ML estimates.

With ML-DFT-r2SCAN, we obtain for fluorite-type HgF$_2$ (300 K) a κ$_L$ at 100 nm grain size of 2.41 W m⁻¹ K⁻¹.
With ML-r²SCAN+rVV10, we obtain for InGaSe$_2$ in P$\bar{4}$m2, No. 115 (300 K) a κ$_L$ at 100 nm grain size of 3.50 W m⁻¹ K⁻¹.
With ML-r²SCAN+U, we obtain for SrYMnFeO$_6$ in R3, No. 146 (300 K) a κ$_L$ at 100 nm grain size of 2.63 W m⁻¹ K⁻¹.
With ML-DFT-r2SCAN, we obtain for SrMgSi in Pnma, No. 62 (300 K) a κ$_L$ at 100 nm grain size of 2.44 W m⁻¹ K⁻¹.
With ML-DFT-r2SCAN, we obtain for Li$_2$PbO$_2$ in P6$_3$mc, No. 186 (300 K) a κ$_L$ at 100 nm grain size of 2.14 W m⁻¹ K⁻¹.
With ML-DFT-r2SCAN, we obtain for Cu2MgGeSe4 in I-42m (at 300 K) a κ$_L$ at 100 nm grain size of 2.36 W m⁻¹ K⁻¹.
Calculations on Zn$_3$Cr$_2$Ge$_3$O$_{12}$ in P2$_1$, No. 4 (300 K) with ML-r²SCAN+U yield a κ$_L$ at 100 nm grain size of 2.90 W m⁻¹ K⁻¹.
Calculations on Cs$_2$NaVBr$_6$ in Fm$\bar{3}$m, No. 225 (300 K) with ML-r²SCAN+U+rVV10 yield a κ$_L$ at 100 nm grain size of 0.58 W m⁻¹ K⁻¹.
With ML-DFT-r2SCAN, we obtain for InFeTeO$_6$ in P$\bar{3}$1c, No. 163 (300 K) a κ$_L$ at 100 nm grain size of 6.7 W m⁻¹ K⁻¹.
With ML-DFT-r2SCAN, we obtain for SrMgHf2O6 in P-43n (at 300 K) a κ$_L$ at 100 nm grain size of 3.00 W m⁻¹ K⁻¹.
With ML-DFT-r2SCAN, we obtain for BaGa2O4 in R-3c (at 300 K) a κ$_L$ at 100 nm grain size of 1.17 W m⁻¹ K⁻¹.
Calculations on Mn2(MoO4)(OH)2 in P-1 (at 300 K) with ML-r²SCAN+U yield a κ$_L$ at 100 nm grain size of 2.58 W m⁻¹ K⁻¹.